Machine-learning estimates, not calculations

| Compound | Symmetry | Case | Functional | Result |
|---|---|---|---|---|
| β-Si3N4 | P63/m | Si on N's site next to Sn on Si's site | ML-estimated DFT-HSE06 | binding energy (positive if they attract) (Fermi level at the conduction band's bottom) 0.51 eV |
| wurtzite gallium mononitride | P63mc, no. 186 | defect pair of C at the Ga position and Te at the N position | surrogate DFT-HSE06 | binding energy (positive if they attract) (C_Ga(+1) + Te_N(+1) → C_Ga–Te_N(+2)) 1.06 eV |
| α-aluminum(III) oxide | R-3c, no. 167 | defect pair of La at the Al position and a C interstitial | surrogate DFT-HSE06 | binding energy (positive if they attract) (La_Al(0) + C_i(+2) → La_Al–C_i(+2)) 0.73 eV |
| 4H-carborundum | - | defect pair of Pd at the Si position and Te at the Si position | estimated DFT-HSE06 | binding energy (positive if they attract) (Pd_Si(-1) + Te_Si(+1) → Pd_Si–Te_Si(0)) 1.52 eV |